Properties predicted by machine learning for known or invented materials (not first-principles results)

1. IrGeO (P21/c): ML-HSEsol (remark: without LO-TO splitting) maximum zone-center phonon frequency (no LO-TO splitting) 648 1/cm
2. In12 Mo2 S7 Sb6 Te28 (P3̄c1): ML-r²SCAN (remark: without LO-TO splitting) maximum zone-center phonon frequency (no LO-TO splitting) 288 1/cm
3. Be5 Mg7 S12 (I4̄): ML-r2SCANh (remark: without LO-TO splitting) maximum zone-center phonon frequency (no LO-TO splitting) 555 1/cm
4. Ge4 Pb3 Sn1 Te8 (R3m): ML-r2SCAN+rVV10 (remark: without LO-TO splitting) maximum zone-center phonon frequency (no LO-TO splitting) 150 1/cm
5. Co8 Mn3 Si5 (Pm3̄m): ML-r²SCAN (remark: without LO-TO splitting) maximum zone-center phonon frequency (no LO-TO splitting) 382 1/cm
6. La4 P1 Te3 (Cmmm): ML-r2SCAN+rVV10 (remark: without LO-TO splitting) maximum zone-center phonon frequency (no LO-TO splitting) 226 1/cm
7. Cs2 La1 Se4 U1 (P2/m): ML-r2SCAN+rVV10 (remark: without LO-TO splitting) maximum zone-center phonon frequency (no LO-TO splitting) 172 1/cm
8. Fe1 Ho2 O14 S2 Te2 (C2/m): ML-r²SCAN (remark: without LO-TO splitting) maximum zone-center phonon frequency (no LO-TO splitting) 1188 1/cm
9. In4As3 (R-3m): ML-r2SCAN+rVV10 (remark: without LO-TO splitting) maximum zone-center phonon frequency (no LO-TO splitting) 179 1/cm
10. Al2 Ca1 Si1 Te6 (C2/c): ML-r²SCAN (remark: without LO-TO splitting) maximum zone-center phonon frequency (no LO-TO splitting) 390 1/cm
11. C₁₆H₁₄N₂O₄Pb (C2/c): ML-r2SCAN+rVV10 (remark: without LO-TO splitting) maximum zone-center phonon frequency (no LO-TO splitting) 3371 1/cm
12. As2 Ge1 Si1 (Pm): ML-r²SCAN (remark: without LO-TO splitting) maximum zone-center phonon frequency (no LO-TO splitting) 478 1/cm
13. Cu1 Li1 Na1 S3 Y1 (P2₁/c): ML-r²SCAN (remark: without LO-TO splitting) maximum zone-center phonon frequency (no LO-TO splitting) 379 1/cm
14. Ga1 Lu3 Se2 (I4/mmm): ML-r²SCAN (remark: without LO-TO splitting) maximum zone-center phonon frequency (no LO-TO splitting) 214 1/cm
15. Br12 Er1 Na3 Rh2 (P2₁2₁2): ML-r2SCAN+rVV10 (remark: without LO-TO splitting) maximum zone-center phonon frequency (no LO-TO splitting) 267 1/cm
16. Cd1 O8 P2 Pt1 (C2/m): ML-r2SCAN+U (remark: without LO-TO splitting) maximum zone-center phonon frequency (no LO-TO splitting) 1200 1/cm
17. SrSnOTe (Pnma): ML-r2SCAN+rVV10 (remark: without LO-TO splitting) maximum zone-center phonon frequency (no LO-TO splitting) 572 1/cm
18. Fe1 O3 Pb1 (Pnma): ML-r2SCAN+U (remark: without LO-TO splitting) maximum zone-center phonon frequency (no LO-TO splitting) 554 1/cm
19. Yb2YCoP6C9N6 (C2/c): ML-r²SCAN (remark: without LO-TO splitting) maximum zone-center phonon frequency (no LO-TO splitting) 2100 1/cm
20. C1 Ni2 O8 Ta2 (C2/c): ML-r2SCAN+U (remark: without LO-TO splitting) maximum zone-center phonon frequency (no LO-TO splitting) 1405 1/cm
21. Bi6 Dy1 Ge2 (P6₃/mmc): ML-r2SCAN+rVV10 (remark: without LO-TO splitting) maximum zone-center phonon frequency (no LO-TO splitting) 175 1/cm
22. Ba3 Mn2 O8 (R3̄m): ML-r2SCAN+U (remark: without LO-TO splitting) maximum zone-center phonon frequency (no LO-TO splitting) 842 1/cm
23. Nb6Pd7Ca16 (Fm-3m): ML-r²SCAN (remark: without LO-TO splitting) maximum zone-center phonon frequency (no LO-TO splitting) 243 1/cm
24. As2 Bi2 O14 Pd3 Sr3 (P3m1): ML-r²SCAN (remark: without LO-TO splitting) maximum zone-center phonon frequency (no LO-TO splitting) 828 1/cm